Surrogate-model predictions

We ran ML-r²SCAN+rVV10 on W(110) deposited on LiYF$_{4}$(112) (remark: this method failed a lab check: a work of adhesion's change between two substrates) and found that its work of separation is 0.63 J m-2.

When the hexagonal NiSb(0001)/orthorhombic Ag$_{3}$Sn(100) interface is calculated with ML-r²SCAN+rVV10, the work of separation is 2.34 J m-2.

When Pm-3n Nb3Sn(111) on P63/mmc AuSn(0001) is calculated with ML-r²SCAN+rVV10, the work of separation is 3.41 J m-2.

We ran ML-r²SCAN+rVV10 on the tetragonal MoSi$_{2}$(101)/CsCl-type ThTe(100) interface and found that its work of separation is 3.59 J m-2.

We ran ML-r²SCAN+rVV10 on the TaN(10$\bar{1}$0) [P$\bar{6}$m2]/orthorhombic Ag$_{3}$Sn(100) interface and found that its work of separation is 0.98 J m-2.

When the hexagonal Tc(0001)/rhombohedral RbLuSe$_{2}$(10$\bar{1}$4) interface is calculated with ML-r²SCAN+rVV10 (remark: this method failed a lab check: work of separation), the work of separation is 1.2 J m-2.

When Ag(001) deposited on NaF(110) is calculated with ML-r²SCAN+rVV10 (remark: this method failed a lab check: a work of adhesion's change between two substrates), the work of separation is 0.49 J m-2.

We ran ML-r²SCAN+rVV10 on F-43m BeS(110) on P-4m2 Ga2AsP(100) [zincblende (110)] and found that its work of separation is 0.22 J m-2.

We ran ML-r²SCAN+rVV10 on R-3m Ti8C5(01-15) on P63/mmc Co(10-10) and found that its work of separation is 3.14 J m-2.

We ran ML-r²SCAN+rVV10 on the fluorite-type NiSi$_{2}$(111)/trigonal TiTe$_{2}$(0001) interface and found that its work of separation is 0.76 J m-2.

We ran ML-r²SCAN+rVV10 on the fcc Al(111)/bcc Cs(111) interface and found that its work of separation is 0.6 J m-2.

We ran ML-r²SCAN+rVV10 on CoAl(110) on WO3(−101) (monoclinic tungsten trioxide structure) (remark: this method failed a lab check: a work of adhesion's change between two substrates) and found that its work of separation is 1.13 J m-2.

We ran ML-r²SCAN+rVV10 on Sr(001) deposited on NaF(001) (remark: this method failed a lab check: a work of adhesion's change between two substrates) and found that its work of separation is 0.26 J m-2.

When Ca(001) deposited on YOF(0001) is calculated with ML-r²SCAN+rVV10 (remark: this method failed a lab check: a work of adhesion's change between two substrates), the work of separation is 0.63 J m-2.

When the tetragonal TlSe(100)/rhombohedral InSe(0001) interface is calculated with ML-r²SCAN+rVV10, the work of separation is 0.25 J m-2.

We ran ML-r²SCAN+rVV10 on the cubic ZrRh$_{3}$(111)/orthorhombic BaSiO$_{3}$(001) interface (remark: this method failed a lab check: work of separation) and found that its work of separation is 1.42 J m-2.

We ran ML-r²SCAN+rVV10 on Pm-3m CoAl(110) on Pnnm Pd2B(110) and found that its work of separation is 3.04 J m-2.

When Sn(100) deposited on quartz-type GeO$_{2}$(0001) is calculated with ML-r²SCAN+rVV10 (remark: this method failed a lab check: a work of adhesion's change between two substrates), the work of separation is 0.34 J m-2.

When Al$_{3}$Sc(111) deposited on tungsten carbide-type TaN(10$\bar{1}$0) is calculated with ML-r²SCAN+rVV10 (remark: this method has passed no lab check, and failed one on pairs that react), the work of separation is 2.08 J m-2.

When the rock-salt LaBi(100)/antiperovskite Ti$_{3}$AlN(100) interface is calculated with ML-r²SCAN+rVV10, the work of separation is 1.44 J m-2.

We ran ML-r²SCAN+rVV10 on P21/m Ir4Si5(001) on P-6m2 WC(10-11) and found that its work of separation is 4.23 J m-2.

When Mg(0001) deposited on CoO-terminated PtCoO$_{2}$(01$\bar{1}$1) is calculated with ML-r²SCAN+rVV10 (remark: this method has passed no lab check, and failed one on pairs that react), the work of separation is 2.48 J m-2.

We ran ML-r²SCAN+rVV10 on the orthorhombic LaRh(010)/perovskite Ti$_{3}$AlC(100) interface and found that its work of separation is 2.81 J m-2.

When the tetragonal Zr$_{5}$Te$_{4}$(110)/fcc Au(111) interface is calculated with ML-r²SCAN+rVV10, the work of separation is 1.51 J m-2.